These calculated values have been blurred a little, so none is exact

zinc-blende InP (No. 216), H_i–O_P center by approximate HSE06 (remark: O_P–H_i(0) has rearranged away from the named sites) -> transition level above valence band (+2/0) 0.78 eV
ferroelectric orthorhombic HfO2, Sr_Hf–Si_Hf center by approximate HSE06 (remark: some electrons of Si_Hf–Sr_Hf(-4) may be the host's own) -> transition level above valence band (-2/-4) 5.29 eV
h-BN (No. 194), Si_B–O_N center by approximate HSE06 -> transition level above valence band (+2/+1) 2.11 eV
Si2N2O (No. 36), N_O–B_Si center by approximate HSE06 -> transition level above valence band (+2/+1) 0.15 eV
MgO (Fm-3m), Al on Mg's site next to a vacancy of O by approximate HSE06 (remark: at or just beyond a band edge in HSE06) -> transition level above valence band (+1/0) 6.41 eV
α-SnO (P4/nmm), vacancy of O next to a vacancy of O by approximate HSE06 -> transition level above valence band (+2/0) -0.03 eV
hexagonal La2O3 (P-3m1), Al on La's site next to Y on La's site by approximate HSE06 (remark: the host may rearrange around Al_La–Y_La(+1)) -> transition level above valence band (+1/0) 0.48 eV
4H-SiC, F_i–Mg_Si center by approximate HSE06 -> transition level above valence band (+1/0) 0.25 eV
wurtzite ZnO (No. 186), point defect Sn_Zn by approximate HSE06 -> transition level above valence band (+2/+1) 2.73 eV
alpha-quartz SiO2 (P3221), Al on Si's site next to As on Si's site by approximate HSE06 -> transition level above valence band (0/-2) 5.24 eV
ordered Hf0.5Zr0.5O2 (No. 7), W_Hf–Mg_Hf center, ordered alloy phase by approximate HSE06 -> transition level above valence band (-1/-2) 4.1 eV
diamond cubic Si (No. 227), Sn_Si–Au_Si center by approximate HSE06 -> transition level above valence band (+1/0) 0.17 eV